Estimates, from a fitted model

Columns: ML-estimated enthalpy of formation [eV/atom]; ML-estimated Debye temperature [K]; ML-estimated modulus of rigidity [GPa]; ML-estimated melting temperature T_m [K]; ML-estimated highest optical phonon frequency [cm⁻¹]
AgS<sub>2</sub> (space group No. 122) -0.09, 228, 15, 830, 470
Y2EuO4 -3.76, 420, 65, 2300, 566
NaSmF<sub>4</sub> -3.99, 359, 32, 1200, 405
LaGaGe<sub>4</sub> -0.40, 272, 33, 980, 232
NaNiH<sub>3</sub> -0.19, 492, 38, 810, 1401
Nb2N3 -1.05, 633, 160, 2200, 754
Zn<sub>2</sub>B<sub>2</sub>O<sub>5</sub> -2.33, 488, 45, 1300, 1397
K<sub>2</sub>Mo 0.29, 126, 3.7, 670, 222
Pr<sub>5</sub>As<sub>3</sub> (space group No. 193) -1.29, 230, 34, 2000, 182
IrBr<sub>4</sub> -0.32, 117, 7.9, 510, 270
B2C2O2 -1.33, 624, 41, 1000, 1986
PrGa<sub>3</sub> -0.61, 282, 41, 1300, 219
TeMo2 -0.09, 235, 37, 1700, 283
TaNb<sub>2</sub> -0.04, 259, 46, 2800, 225
GdSi<sub>2</sub> -0.61, 336, 43, 1800, 413
MnTe0.178S0.712 -0.86, 252, 21, 1500, 341
Li<sub>3</sub>Ca<sub>3</sub>Nb<sub>9</sub>SiO<sub>29</sub> -2.96, 502, 60, 1600, 966
Mn2.9Fe0.1N1.95 -0.41, 504, 90, 1600, 651
KOs<sub>10</sub> 0.11, 353, 160, 2700, 256
Cs<sub>6</sub>GdS<sub>5</sub>I -1.55, 130, 7.6, 1100, 312
Pr<sub>0.9</sub>Er<sub>0.1</sub>B<sub>5.87</sub> -0.49, 664, 100, 2900, 1237
CaMg<sub>5</sub> -0.06, 383, 21, 880, 289
LaK<sub>4</sub>Hg<sub>2</sub>BrO<sub>7</sub> -1.56, 241, 20, 1100, 617
Te<sub>4</sub>H<sub>2</sub>ClS<sub>4</sub> -0.08, 174, 10, 500, 1310
CoPd<sub>2</sub> (space group No. 15) -0.04, 330, 64, 1600, 237
Hf2Te3 -0.95, 204, 34, 1800, 185
RbBa<sub>2</sub> 0.00, 87.0, 2.9, 690, 100
Ce<sub>0.95</sub>Ag<sub>0.05</sub>Te<sub>1.85</sub> -1.48, 197, 26, 1700, 155
Gd<sub>2</sub>Ga -0.54, 215, 30, 1400, 170
Nb<sub>2</sub>Si -0.61, 484, 110, 2700, 423
MgSe<sub>6</sub>O<sub>13</sub> -1.09, 304, 23, 700, 896
RbCrO<sub>2</sub> -2.09, 461, 68, 1800, 565